Read every value below as a machine-learned estimate of what the stated method would give, not as a calculation or measurement. Some random noise has been added.

For an overlayer of Ag(111) on Pd2Si(11-21) with Cl at an areal density of 8.5 nm^-2 at the buried interface (remark: not checked against measurements), the work of separation expected from estimated r²SCAN is about 0.5 J/m^2.
For the Cu(001)-on-Ta-terminated TaB2(0001) interface carrying N impurities at 3.8e14 cm⁻² (remark: not checked against measurements), estimated r²SCAN gives the relaxed work of adhesion as about 2.94 J/m^2.
Evaluating the relaxed adhesion energy (work per area to split the interface, minimized over which surface keeps the impurity) for Ni(001) deposited over Cl at a dose of 6.2e14 cm^-2 on rock salt-structured TaN(001) (remark: this method has passed no lab check, and failed one on pairs that react) with estimated r2SCAN+rVV10 gives 0.9 J/m^2.
The table lists the estimated r²SCAN relaxed separation energy per unit area for the Os(0001)/rutile-structured TiO2(100) interface after the addition of F at a dose of 5.9e14 cm^-2 (remark: not checked against measurements) as 1.6 J/m^2.
For reference, the estimated r2SCAN+rVV10 impurity-modified work of separation for an overlayer of TiN(001) on TaN-terminated Ta2N(-12-11) with 7.8 atoms/nm² of S at the buried interface (remark: this method has passed no lab check, and failed one on pairs that react) is 0.3 J/m^2.
Within estimated r²SCAN, the relaxed separation work for RuB2(110) coated with Sb(0001), with 1.1e15 S atoms per square centimetre at the boundary (remark: not checked against measurements) comes to about 0.0 J/m^2.
Turning to CuZn(110) on rock salt-structured TaN(001) with a sheet density of 1.2e15 S atoms per cm² between them (remark: not checked against measurements), the estimated r²SCAN relaxed work of separation (impurity left on the energetically preferred surface) amounts to 0.5 J/m^2.
The estimated r²SCAN result for the interfacial work of separation (both surfaces relaxed, impurity retained by the one that binds it more strongly) of N-terminated Ti3AlN(001) coated with Al(111), with 8.9 atoms of C per square nanometre at the boundary (remark: not checked against measurements) is 1.6 J/m^2.
The table lists the estimated r²SCAN relaxed work of separation (impurity left on the energetically preferred surface) for the TiAl(101)-on-Ti-terminated Ti2SnC(0001) interface carrying 4.3 atoms of O per square nanometre (remark: not checked against measurements) as about 2.87 J/m^2.
Q: What is the estimated r²SCAN interfacial work of separation for an interface holding an amount of Cl equivalent to 0.12 ML between Ir(111) and Ta2O5(111) (remark: not checked against measurements)? A: 0.0 J/m^2.
Density functional theory with estimated r2SCAN+rVV10 puts the relaxed separation work for NiAl(110) on MoSi2(001) with 6.5 C atoms per square nanometre trapped beneath the film (remark: this method has passed no lab check, and failed one on pairs that react) at 2.7 J/m^2.
This section concerns the interface between Al3Sc(111) and Ti-terminated TiB2(0001) containing Cl at a dose of 9.7e14 cm^-2 (remark: not checked against measurements), whose relaxed work of adhesion in estimated r²SCAN is 0.04 J/m^2.
In the estimated r2SCAN+rVV10 description of the Pb(001)/WSi2(110) interface with an amount of F equivalent to 1.67 ML (remark: this method has passed no lab check, and failed one on pairs that react), the relaxed separation energy per unit area is 1.1 J/m^2.
[estimated r2SCAN+rVV10] The impurity-modified work of separation for K(110) on TiC(110) with O at 4.2 atoms per nm² between them (remark: this method has passed no lab check, and failed one on pairs that react) is 1.8 J/m^2.
Our estimated r2SCAN+rVV10 estimate of the relaxed separation work for Sn(100) deposited over 1.1e15 C atoms per square centimetre on W-terminated WC(0001) (remark: this method has passed no lab check, and failed one on pairs that react) is 1.74 J/m^2.
In the estimated r²SCAN description of the TiN(001)/WB(112) boundary decorated with 6.5 N atoms per square nanometre (remark: not checked against measurements), the relaxed work of adhesion is 1.07 J/m^2.
Question: For Bi(0001) on Ta2Si(101) with 3.3e14 atoms/cm² of Al between them (remark: this method has passed no lab check, and failed one on pairs that react), what is the relaxed separation work (lower of the values for leaving the impurity on the film or on the substrate) in estimated r2SCAN+rVV10? Answer: 1.03 J/m^2.
For the relaxed work of separation (impurity left on the energetically preferred surface) of Co(0001) bonded to Li3PO4(110) with F at an areal density of 7.8 nm^-2 in between (remark: not checked against measurements), estimated r²SCAN yields about 0.3 J/m^2.
